Estimated by a model fitted to DFT

Within ML-predicted r2SCAN+rVV10, P42/mnm TaO2(100) on P63mc GaN(11-20) (remark: this method failed a lab check: work of separation) is found to have a work of separation of 1.23 J/m².

Within ML-predicted r2SCAN+rVV10, the interface between Sr(111) and VC(001) (rock salt structure) (remark: this method has passed no lab check, and failed one on pairs that react) is found to have a work of separation of 1.65 J/m².

Within ML-predicted r2SCAN+rVV10, MgO(100) with an YCuO₂(112̄2) overlayer is found to have a work of separation of 1.06 J/m².

Within ML-predicted r2SCAN+rVV10, CoSi₂(111) with a fcc Co(100) overlayer is found to have a work of separation of 3.93 J/m².